Machine-learning estimates, not calculations

formula & theory & remark & work of separation [J/m²] \\
\hline
cubic RuAl (100)/cubic RuGe (100) interface & estimated r²SCAN+rVV10 & this method failed a lab check: work of separation & 4.4 \\
hexagonal BaAg$_5$ (10$\bar{1}$0)/tetragonal ZrS (001) interface & estimated r²SCAN+rVV10 & - & 0.9 \\
monoclinic MoO$_2$ (100)/fcc Ag (110) interface & estimated r²SCAN+rVV10 & - & 1 \\
Heusler Co$_2$MnGe (100)/tetragonal BaS$_3$ (100) interface & estimated r²SCAN+rVV10 & this method failed a lab check: work of separation & 2.5 \\
Pnma PtSi(101) on Pm-3n Nb3Au(110) & estimated r²SCAN+rVV10 & - & 4.3 \\
Fm-3m NaH(100) on F-43m InSb(100) & estimated r²SCAN+rVV10 & - & 0.4 \\
γ′-Cu$_3$Al (001)/cubic YMg (100) interface & estimated r²SCAN+rVV10 & - & 2.6 \\
D03 LaMg$_3$ (100)/orthorhombic K$_2$S$_3$ (010) interface & estimated r²SCAN+rVV10 & this method failed a lab check: work of separation & 2.8 \\
orthorhombic ScSi (010)/rock-salt HgPo (100) interface & estimated r²SCAN+rVV10 & - & 1.7 \\
Cmcm ZrSi(001) on Fd-3m C(100) & estimated r²SCAN+rVV10 & this method failed a lab check: work of separation & 5.3 \\
bcc Nb (110)/rock-salt NdSb (100) interface & estimated r²SCAN+rVV10 & - & 2.2 \\
D022 NbGa$_3$ (001)/antifluorite Mg$_2$Si (111) interface & estimated r²SCAN+rVV10 & this method failed a lab check: work of separation & 1.5 \\
trigonal TiSe$_2$ (0001)/cubic BeSe (110) interface & estimated r²SCAN+rVV10 & this method failed a lab check: work of separation & 0.2 \\
cubic Cu$_3$Au (110)/tetragonal CoSn$_2$ (110) interface & estimated r²SCAN+rVV10 & - & 2.3 \\
cubic SrHg (111)/tetragonal LaOBr (001) interface & estimated r²SCAN+rVV10 & this method failed a lab check: work of separation & 0.4 \\
hexagonal YB$_2$ (11$\bar{2}$0)/cubic KMgF$_3$ (100) interface & estimated r²SCAN+rVV10 & this method failed a lab check: work of separation & 1.3 \\
L21 Co$_2$FeAl (100)/orthorhombic CuTe (001) interface & estimated r²SCAN+rVV10 & - & 2 \\
hexagonal AuSn (10$\bar{1}$0)/monoclinic Y$_2$Si$_2$O$_7$ (010) interface & estimated r²SCAN+rVV10 & this method failed a lab check: work of separation & 0.8 \\
Im-3m Na(100) on P-3m1 Ni2In3(10-10) & estimated r²SCAN+rVV10 & - & 1.4 \\
cubic YPt$_3$ (100)/cubic FeSi (110) interface & estimated r²SCAN+rVV10 & this method failed a lab check: work of separation & 4.4 \\
cubic Co$_2$MnGa (110)/pyrochlore La$_2$Zr$_2$O$_7$ (110) interface & estimated r²SCAN+rVV10 & this method failed a lab check: work of separation & 1.1 \\
tetragonal ZnSiAs$_2$ (101)/zinc-blende BeTe (110) interface & estimated r²SCAN+rVV10 & - & 0.6 \\
tetragonal MgF$_2$ (100)/tetragonal InGaSb$_2$ (112) [zincblende (110)] interface & estimated r²SCAN+rVV10 & - & 0.4 \\
orthorhombic YGe (001)/tetragonal PrOBr (001) interface & estimated r²SCAN+rVV10 & this method failed a lab check: work of separation & 0.4 \\